Estimated by a model fitted to DFT

compound & space group & system & functional & remark & result \\
\hline
beta-Ga2O3 & C2/m & 1NN complex of the H interstitial with N at an interstitial site & ML-predicted HSE06 & shallow levels aren't counted & CBM-referenced depth of ε(+2/0) 2.31 eV \\
monoclinic HfO2 & - & W substituting for Hf paired with a Hf_i interstitial & ML-HSE06 & shallow levels aren't counted & E_C − ε(+6/+5) 3.88 eV \\
Hf0.5Zr0.5O2 in hafnia's polar orthorhombic form, with Hf and Zr in alternate (001) planes & - & complex of a single W atom replacing Hf and the Ti-on-Zr substitution at nearest-neighbour separation & ML-predicted HSE06 & shallow levels aren't counted & depth of the -1/-2 level below the CBM 0.78 eV \\